Surrogate-model predictions

At the surrogate HSE06 level, a Mn–Lu defect pair (Mn_{i}–Lu_{Hf}) in monoclinic HfO2 (P2_1/c, monoclinic) shows a complex binding energy (energy released on pairing) for (Lu_{Hf}–Mn_{i})[2-] from Lu_{Hf}[-] + Mn_{i}[-] of -0.04 eV.